Estimated by a model fitted to DFT

rubidium calcium fluoride (110)/platinum dioxide (010) junction by ML-r2SCAN+rVV10 -> work of separation 1.34 J/m²
tantalum hemicarbide (10-10)/Ta5B6(010) junction by ML-r2SCAN+rVV10 -> work of separation 6.62 J/m²
P6/mmm YB2(11-20) on Pna21 CdP2(100) by ML-r2SCAN+rVV10 (remark: this method failed a lab check: work of separation) -> work of separation 1.54 J/m²
YNi2(110)/platinum(100) junction by ML-r2SCAN+rVV10 -> work of separation 5.01 J/m²
zirconium(10-11)/potassium chloride (100) junction by ML-r2SCAN+rVV10 (remark: this method failed a lab check: work of separation) -> work of separation 0.54 J/m²
tribarium silicate (001)/cubic carbon(110) junction by ML-r2SCAN+rVV10 -> work of separation 0.59 J/m²
LuIr2(111)/BaMg2As2(0001) junction by ML-r2SCAN+rVV10 (remark: this method failed a lab check: work of separation) -> work of separation 1.96 J/m²
platinum(110)/rhenium(0001) junction by ML-r2SCAN+rVV10 -> work of separation 4.61 J/m²
Sc5Ge3(10-10)/tin(100) junction by ML-r2SCAN+rVV10 -> work of separation 2.09 J/m²
copper(001) in contact with vanadium nitride (001) by ML-r2SCAN+rVV10 (remark: this method has passed no lab check, and failed one on pairs that react) -> work of separation 1.87 J/m²
Cu2SnTe3(101)/aluminum(111) junction by ML-r2SCAN+rVV10 -> work of separation 1.11 J/m²
NbIr3(111)/indium antimonide (111)A junction by ML-r2SCAN+rVV10 (remark: this method failed a lab check: work of separation) -> work of separation 2.41 J/m²
trinickel silicide (110)/barium selenide (100) junction by ML-r2SCAN+rVV10 (remark: this method failed a lab check: work of separation) -> work of separation 1.49 J/m²
F-43m AlAs(100) on Pm-3m Rb3AuO(100) by ML-r2SCAN+rVV10 -> work of separation 1.2 J/m²
P4/mbm V3B2(100) on I4/mmm SnF4(001) by ML-r2SCAN+rVV10 (remark: this method failed a lab check: work of separation) -> work of separation 3.07 J/m²
Ta5N6(0001)/Mg4Nb2O9(0001) junction by ML-r2SCAN+rVV10 (remark: this method failed a lab check: work of separation) -> work of separation 3.94 J/m²